Lu$_2$BaO$_4$ (Pnma), chlorine incorporated on the oxygen sublattice | ML-HSE (remark: further charges may be stable) | (+1/0) charge transition level below the CBM 0.02 eV
BiTa$_3$Li$_3$C$_3$O$_{16}$ (P2$_1$/c), silicon incorporated on the carbon sublattice | ML-r²SCAN+rVV10 with HSE06 band edges (remark: further charges may be stable) | (+1/0) charge transition level below the CBM 1.82 eV
InSiTe3 (C2/m), Cl on Te's site | ML-r²SCAN+rVV10 with HSE06 band edges (remark: further charges may be stable) | (+1/0) charge transition level below the CBM 0.02 eV
PtAs2 (Pa-3), O on As's site | ML-r²SCAN with HSE06 band edges (remark: further charges may be stable) | (+1/0) charge transition level below the CBM 0.08 eV
DyMgO$_2$ (Cmcm), fluorine incorporated on the oxygen sublattice | ML-HSE (remark: further charges may be stable; 4f levels left out) | (+1/0) charge transition level below the CBM 0.09 eV
chalcopyrite zinc tin antimonide, antimony antisite on the tin site | ML-r²SCAN with HSE06 band edges (remark: further charges may be stable) | (+1/0) charge transition level below the CBM 0.03 eV
AlIn$_3$As$_4$ (I-42m), arsenic antisite on the aluminum site | ML-HSE (remark: further charges may be stable) | (+1/0) charge transition level below the CBM 0.25 eV
antimony(III) oxyfluoride (Pnma), phosphorus incorporated on the oxygen sublattice | ML-DD-RSH-CAM (remark: further charges may be stable) | (+1/0) charge transition level below the CBM 3.19 eV
SnSc$_2$Se$_5$ (P-1), chlorine incorporated on the selenium sublattice | ML-HSE (remark: further charges may be stable) | (+1/0) charge transition level below the CBM 0.05 eV
Cd3O2S (Cc), V on Cd's site | ML-r²SCAN+rVV10 with HSE06 band edges (remark: further charges may be stable) | (+1/0) charge transition level below the CBM 0.00 eV
Sr$_4$SbAsO (I4mm), sulfur incorporated on the arsenic sublattice | ML-HSE (remark: further charges may be stable) | (+1/0) charge transition level below the CBM 0.01 eV
LaVO4 (P21/c), F on O's site | ML-HSE (remark: further charges may be stable) | (+1/0) charge transition level below the CBM 1.80 eV
TiHgLi$_2$S$_4$ (Pc), hydrogen interstitial | ML-r²SCAN with HSE06 band edges (remark: further charges may be stable) | (+1/0) charge transition level below the CBM 0.82 eV
silver copper sulfide (Pnma), zinc incorporated on the copper sublattice | ML-HSE (remark: further charges may be stable) | (+1/0) charge transition level below the CBM 0.04 eV
InCdSbTe (R3m), sulfur incorporated on the antimony sublattice | ML-r²SCAN+rVV10 with HSE06 band edges (remark: further charges may be stable) | (+1/0) charge transition level below the CBM 0.00 eV
olivine magnesium orthogermanate, antimony incorporated on the germanium sublattice | ML-r²SCAN with HSE06 band edges (remark: further charges may be stable) | (+1/0) charge transition level below the CBM 1.83 eV
Be$_2$GeSiP$_4$ (I-4), sulfur incorporated on the phosphorus sublattice | ML-r²SCAN with HSE06 band edges (remark: further charges may be stable) | (+1/0) charge transition level below the CBM 0.06 eV
CaAgSb (Pnma), La on Ca's site | ML-r²SCAN with HSE06 band edges (remark: further charges may be stable) | (+1/0) charge transition level below the CBM 0.02 eV
Ag8GeS6 (Pna21), F on S's site | ML-r²SCAN with HSE06 band edges (remark: further charges may be stable) | (+1/0) charge transition level below the CBM 0.00 eV
scandia (Ia-3), chlorine incorporated on the oxygen sublattice | ML-r²SCAN with HSE06 band edges (remark: further charges may be stable) | (+1/0) charge transition level below the CBM 0.71 eV
SnZn$_2$SiN$_4$ (I-4), zinc antisite on the silicon site | ML-r²SCAN with HSE06 band edges (remark: further charges may be stable) | (+1/0) charge transition level below the CBM 2.25 eV
YSrBaSbO$_6$ (F-43m), barium antisite on the yttrium site | ML-HSE (remark: further charges may be stable) | (+1/0) charge transition level below the CBM 4.96 eV
GeSi$_3$ (P-4m2), aluminum incorporated on the germanium sublattice | ML-DD-RSH-CAM (remark: further charges may be stable) | (+1/0) charge transition level below the CBM 1.19 eV
calcium telluride (P6$_3$mc), native tellurium interstitial | ML-r²SCAN with HSE06 band edges (remark: further charges may be stable) | (+1/0) charge transition level below the CBM 2.97 eV
Mg2SnSiP4 (I-4), Sb on Sn's site | ML-r²SCAN with HSE06 band edges (remark: further charges may be stable) | (+1/0) charge transition level below the CBM 0.57 eV
Cd$_3$Te$_2$Se (Cc), dysprosium incorporated on the cadmium sublattice | ML-HSE (remark: further charges may be stable; 4f levels left out) | (+1/0) charge transition level below the CBM 0.00 eV
LiErS2 (R-3m), interstitial Li | ML-r²SCAN with HSE06 band edges (remark: further charges may be stable; 4f levels left out) | (+1/0) charge transition level below the CBM 0.01 eV
ZrH34C37O6 (P-1), interstitial O | ML-HSE (remark: further charges may be stable) | (+1/0) charge transition level below the CBM 3.16 eV
In$_2$ZnAg$_2$S$_5$ (Cm), aluminum incorporated on the zinc sublattice | ML-HSE (remark: further charges may be stable) | (+1/0) charge transition level below the CBM 0.01 eV
Mo$_4$ThRb$_4$O$_{16}$ (C2/c), holmium incorporated on the thorium sublattice | ML-DD-RSH-CAM (remark: further charges may be stable; 4f levels left out) | (+1/0) charge transition level below the CBM 4.77 eV
Mg6Se5S (C2/m), F on S's site | ML-HSE (remark: further charges may be stable) | (+1/0) charge transition level below the CBM 0.00 eV
Bi$_6$CaAs$_4$O$_{20}$ (P-1), arsenic antisite on the bismuth site | ML-r²SCAN with HSE06 band edges (remark: further charges may be stable) | (+1/0) charge transition level below the CBM 3.36 eV